Output of a DFT surrogate for real and hypothetical materials (not calculations).

Q: What does ML-DFT-r2SCAN give for ScAu on an InP(110) substrate?
A: The γ_int is -0.32 J/m2.

Task: estimate the ML-DFT-r2SCAN result for VPd₃ on an AlGaAs₂(001) substrate.
Answer: γ_int 0.27 J/m2